Machine-learning estimates for real and hypothetical materials (not first-principles results).

## SrSnO₃/Pb₀.₅Ba₀.₅ZrO₃ on SrTiO₃(001)
an ML model of a dielectric-dependent hybrid + spin-orbit coupling results
remark: this method failed a lab check
conduction band lineup (Ba₀.₅Pb₀.₅ZrO₃ measured from SrSnO₃): 0.63 eV

## Zr₀.₈₆Y₀.₁₄OxNy glass (N/(N+O) = 0.45)
ML-DFT (r2SCAN) results
remark: a learned potential made the glass
total dielectric constant (electronic + ionic): 27.7

## interface between crystalline V₃WN₄ and a-Al₂O₃, interfacial oxygen 7 nm⁻²
ML-DFT (r2SCAN) results
remark: a learned potential made the glass
unrelaxed work of separation: 2.89 J/m^2

## cubic SiGe(110)/hexagonal AlN(0001)A interface
ML-r2SCAN+rVV10 with HSE06 band edges results
valence band lineup (SiGe measured from AlN): 3.00 eV

## B₁₇Co₁₈P₆₅ glass
ML-DFT (r2SCAN) results
remark: a learned potential made the glass; the modulus is about 15% above a fully relaxed glass's
E-modulus: 103 GPa

## Ba₂CdSi₂O₇ [P-42₁m], substitutional As impurity at the Si site (As_Si), growth conditions most conducive to defect formation
ML-r2SCAN with HSE06 band edges results
remark: further charges may be stable
energy of defect formation with the Fermi level at the gap centre: 0.49 eV

## Cu2Hf7O16 [R-3], (01-12) surface, from the bulk band edges
ML-DFT (r2SCAN) results
VBM depth below vacuum: 5.89 eV

## Sr2CuGaO3S [P4/nmm], La on Sr's site
ML-r2SCAN with HSE06 band edges results
remark: further charges may be stable
(0/1+) thermodynamic transition level above the valence band edge: 2.05 eV